A fitted model's guesses for known or invented materials (not simulated directly).

Calculations on K14Ba3Ce7In14Ge2As32 (C2/c) with ML-r2SCAN+rVV10 shifted to the HSE06 gap yield an estimated onset above band gap of 0.14 eV.